Surrogate-model predictions

We ran ML-estimated r2SCAN+rVV10 on the Ta2O5 (100)/La (111) interface (remark: this method failed a lab check: a work of adhesion's change between two substrates) and found that its work of separation is 1.7 J/m².

When the rutile RuO2 (101)/B2 TiRe (100) interface is calculated with ML-estimated r2SCAN+rVV10, the work of separation is 4.4 J/m².

We ran ML-estimated r2SCAN+rVV10 on the hexagonal WN (10-10)/tetragonal Ni3P (100) interface and found that its work of separation is 2.1 J/m².

We ran ML-estimated r2SCAN+rVV10 on P63/mmc Ru2B3(10-12) on Pm-3m LuPd(110) and found that its work of separation is 3.7 J/m².

We ran ML-estimated r2SCAN+rVV10 on the cubic ZrRu (110)/tetragonal Zr2Si (001) interface and found that its work of separation is 3.6 J/m².

When the tetragonal MgSiAs2 (001)/stannite Cu2CdGeTe4 (001) interface is calculated with ML-estimated r2SCAN+rVV10, the work of separation is 0.8 J/m².

We ran ML-estimated r2SCAN+rVV10 on Pnma PtGe(011) on Pnma Co2Si(100) and found that its work of separation is 3.3 J/m².

We ran ML-estimated r2SCAN+rVV10 on the cubic Fe (110)/cubic MgTe2 (110) interface (remark: this method failed a lab check: work of separation) and found that its work of separation is 1.9 J/m².